Approximate values from a learned model for real and hypothetical materials (not first-principles results).

Task: estimate the ML model of a dielectric-dependent hybrid + spin-orbit coupling result for LaScO3/BiInO3 on BiScO3(001) (remark: this method failed a lab check).
Answer: conduction band offset of BiInO₃ with respect to LaScO₃ -1.88 eV

Q: What does ML-DFT (r2SCAN) give for Ni₁₄GaAs(114) surface (space group P4/mmm, #123)?
A: The surface energy γ is 1.85 J m-2.

Q: What does ML-r2SCAN+rVV10 give for non-crystalline Al₂₉.₃Mg₉.₉B₃.₉O₅₁.₂N₅.₇ (remark: a learned potential made the glass)?
A: The mass per unit volume is 2.96 g/cm3.

Task: estimate the ML-hybrid DFT (HSE06) result for Na₄Ce₃ThO₈ (space group Pba2, #32).
Answer: predicted E_gap 0.80 eV

Task: estimate the ML-DFT (r2SCAN) result for Sr6N3I2Br (space group P-3m1).
Answer: r2SCAN high-frequency relative permittivity 4.79

Task: estimate the ML-DFT (r2SCAN) result for MgSiAsSb(102) surface (space group I2₁2₁2₁, #24).
Answer: surface energy γ 0.62 J m-2

Task: estimate the ML-DFT (r2SCAN) result for non-crystalline Zn₁₅.₆In₁₅.₂Ga₆.₃Sn₅.₁O₅₇.₉ (remark: a learned potential made the glass).
Answer: static dielectric constant 14.6

Q: What does ML-r2SCAN+rVV10 give for a cubic NaF(100)/cubic GaSb(100) junction (remark: this method failed a lab check)?
A: The ideal work of separation is 0.29 J m-2.